Within ML-r²SCAN, the (100) surface of Ca2Ta2O7 [Cmcm] (from the bulk band edges) is found to have an electron affinity χ of 2.38 eV.
Sr₃AsP [Cmmm] was studied in ML-r2SCAN+rVV10 shifted to the HSE06 gap, where its birefringence (λ = 589 nm) equals 0.26.
Within ML-r²SCAN, CaSn₃O₄ [P6̄2c] is found to have a total infrared absorption intensity of 6231 km/mol.
Within ML-r²SCAN, Sc₄Te₄Se [C2/m] is found to have a reflectance at the dip of 28.4 %.
Sc₂MoN₄ [Cmcm] was studied in ML-r²SCAN, where its cohesion energy equals 6.00 eV/atom.
Within ML-r²SCAN, Hf₃Rh₂Ir [P4/mmm] is found to have a B of 198 GPa.
Within ML-r2SCAN+U, Fe₂CrSbO₆ [P2₁/c] (at 300 K) is found to have a 90% quantile of the κL-weighted phonon frequency distribution of 207 cm⁻¹.
Ca₇LaMg₂Ni₃ [P3̄m1] was studied in ML-r²SCAN, where its ratio of absorption cross-section to particle volume for a small sphere suspended in water at wavelengths of 400 to 700 nm equals 35.4 μm²/μm³.